Surrogate-model predictions for materials that may not exist (not calculations)

crystal, symmetry, theory, remark, result
Ag2CdIn2S5, Cm, ML-DFT-r2SCAN, -, valence-band density-of-states effective mass 1.60 m_e
ordered YMg₀.₂₅Zn₀.₇₅, "P4/mmm, #123", ML-DFT-r2SCAN, -, root-mean-square Fermi velocity 3.17 ×10⁵ m/s
potassium rubidium lithium oxide (KRb₂LiO₂), "Pnnm, #58", ML-r2SCAN+rVV10 shifted to the HSE06 gap, -, long-wavelength birefringence 0.030
Fd-3m LuRh₂(100)/I4/mcm CsN₃(110) stack, -, ML-r2SCAN+rVV10 with HSE06 band edges, this method failed a lab check, Schottky barrier Φp 3.65 eV